Calculated results with some random noise added

approximate HSE06 predicts that a complex of Mg at a site normally held by Ga and Li substituting for Ga at nearest-neighbour separation in wurtzite GaN in P63mc (remark: the host may rearrange around Li_Ga–Mg_Ga(0)) has a 0/-1 thermodynamic level (from VBM) of 1.36 eV. approximate HSE06 predicts that substitutional P on the Si site adjacent to the C interstitial in 4H-SiC in P63mc has a depth of the +3/+2 level below the CBM of 2.86 eV.